According to ML-r2SCAN, Ca7Al14SiC14 [R32] has a total (electronic + ionic) dielectric constant of 21.1.